Predictions of a model fitted to DFT:

Calculations on HfZrCr5Ga6Mo4 [P3m1, No. 156] with ML-r²SCAN yield a highest plasma frequency of 1.92 eV.